# Learned estimates of DFT results (not simulated directly)

## ZrSnS3 in No. 62
ML-DFT (r2SCAN) results
ion-clamped dielectric constant: 8.5

## Cr2Nb3TbO12 in No. 8
ML-DFT (r2SCAN) results
modulus of rigidity: 73 GPa

## melt-quenched amorphous copper-carbon-nitrogen-hydrogen (58 at.% Cu, 25 at.% C, 10 at.% N and 7 at.% H, density 2.369 g/cm³)
ML-r2SCAN+rVV10 results
remark: a learned potential made the glass
formation energy relative to the pure elements: 0.38 eV/atom

## W22Nb7Er4N46 in No. 193
ML-DFT (r2SCAN) results
ΔHf: -0.86 eV/atom

## monolayer antimonene on Bi(0001)
ML-r2SCAN+rVV10 with HSE06 band edges results
remark: this method failed a lab check
electron barrier height: 0.56 eV

## scheelite-type CaZnF4 (001)/rhombohedral Ba3As2O8 (01-15) stack
ML-r2SCAN+rVV10 with HSE06 band edges results
ΔEv (CaZnF4 relative to Ba3As2O8): -2.02 eV

## nickel(II) chromite in No. 227
ML-PBEsol+U results
static dielectric constant ε0: 11.1

## Zn (0001)/Ti-ended Ti5Si3 (0001)
ML-r2SCAN+rVV10 results
remark: this method failed a lab check
work of separation: 2.69 J m-2